{"formula": "FrRb3LaCdI9", "sg": "P-31c", "xc": "ML-r2SCAN+rVV10 shifted to the HSE06 gap", "ordinary-ray index of refraction at a wavelength of 589 nm": 1.93}